# ML estimates (not first-principles results)

[ML-HSE06 + spin-orbit coupling] GaAs/GaAs interface grown on GaAs₀.₂₅Sb₀.₇₅(001): predicted energy gap of the second layer = 0.432 eV
[ML-HSE06 + spin-orbit coupling] InAs0.8125P0.1875/Al0.0625Ga0.9375As on GaSb(110): predicted energy gap of the second layer = 0.228 eV
[ML-HSE06 + spin-orbit coupling] Al0.5Ga0.5As/In0.25Ga0.75As on GaSb(001): predicted energy gap of the second layer = 0.268 eV
[ML-HSE06 + spin-orbit coupling] MgSe/AlAsSb (Sb fraction 0.5) interface grown on Al₀.₆₈₇₅Ga₀.₃₁₂₅Sb(110): predicted energy gap of the second layer = 1.26 eV
[ML-HSE06 + spin-orbit coupling] In0.1875Ga0.8125Sb/Hg0.5625Cd0.4375Se on GaP(001): predicted energy gap of the second layer = 0.381 eV
[ML-HSE06 + spin-orbit coupling] InGaAs (In fraction 0.5)/InAlAs (In fraction 0.5) interface grown on InAs(001): predicted energy gap of the second layer = 1.02 eV
[ML-HSE06 + spin-orbit coupling] GaAs/In₀.₅Al₀.₅As₀.₄₃₇₅P₀.₅₆₂₅ interface grown on GaAs(001): predicted energy gap of the second layer = 1.94 eV
[ML-HSE06 + spin-orbit coupling] Ge0.90625Sn0.09375/GaAs on Ge(110): predicted energy gap of the second layer = 1.31 eV
[ML-HSE06 + spin-orbit coupling] AlAsSb (Sb fraction 0.125)/InGaP (In fraction 0.75) interface grown on GaAs(001): predicted energy gap of the second layer = 1.62 eV
[ML-HSE06 + spin-orbit coupling] AlAsSb (Sb fraction 0.4375)/InGaSb (In fraction 0.0625) interface grown on GaAs(001): predicted energy gap of the second layer = 0.455 eV
[ML-HSE06 + spin-orbit coupling] Si0.875Sn0.125/ZnS0.375Se0.3125Te0.3125 on Si0.03Ge0.97(001): predicted energy gap of the second layer = 1.85 eV
[ML-HSE06 + spin-orbit coupling] InGaAs (In fraction 0.3125)/Al₀.₆₂₅Ga₀.₃₇₅As₀.₈₇₅Sb₀.₁₂₅ interface grown on GaAs(001): predicted energy gap of the second layer = 1.63 eV
[ML-HSE06 + spin-orbit coupling] InGaAs (In fraction 0.875)/In₀.₁₈₇₅Al₀.₈₁₂₅As₀.₄₃₇₅Sb₀.₅₆₂₅ interface grown on GaSb(001): predicted energy gap of the second layer = 1.41 eV
[ML-HSE06 + spin-orbit coupling] In₀.₁₈₇₅Ga₀.₈₁₂₅As₀.₅₆₂₅P₀.₄₃₇₅/AlGaAs (Al fraction 0.6875) interface grown on InP(001): predicted energy gap of the second layer = 1.56 eV
[ML-HSE06 + spin-orbit coupling] GaAs0.375Sb0.625/Al0.25Ga0.75As0.625Sb0.375 on InP(001): predicted energy gap of the second layer = 1.00 eV
[ML-HSE06 + spin-orbit coupling] InGaP (In fraction 0.3125)/SiSn (Sn fraction 0.125) interface grown on Si₀.₂₅Ge₀.₇₅(001): predicted energy gap of the second layer = 0.83 eV